Surrogate-model predictions for real and hypothetical materials (not first-principles results).

ML-DFT-r2SCAN gives Ba3WO6 (P21/c) (remark: without LO-TO splitting) a highest zone-center phonon of 774 cm-1.
ML-DFT-r2SCAN gives K3Bi(AsO4)2 (P-1) (remark: without LO-TO splitting) a highest zone-center phonon of 866 cm-1.
ML-DFT-r2SCAN predicts that Ca₂AgF₄ (P2₁/c) (remark: without LO-TO splitting) has a highest zone-center phonon of 408 cm-1.
ML-DFT-r2SCAN predicts that Ba₂LaYO₆ (R3) (remark: without LO-TO splitting) has a highest zone-center phonon of 669 cm-1.
ML-DFT-r2SCAN predicts that SiPa(PO₄)₃ (R3c) (remark: without LO-TO splitting) has a highest zone-center phonon of 1314 cm-1.
ML-DFT-r2SCAN predicts that Ta2Pd3S8 (Pbam) (remark: without LO-TO splitting) has a highest zone-center phonon of 396 cm-1.
ML-DFT-r2SCAN gives Tl2BiInSe4 (R-3m) (remark: without LO-TO splitting) a highest zone-center phonon of 179 cm-1.
ML-DFT-r2SCAN gives Al₂(CN₂)₃ (R3̄c) (remark: without LO-TO splitting) a highest zone-center phonon of 2297 cm-1.